ML estimates for known or invented materials

When a neutral Ir-site vacancy (V_Ir) in Fe7Ir (Immm) (Ir-rich chemical potentials) is calculated with ML-r²SCAN, the defect formation energy is 2.59 eV.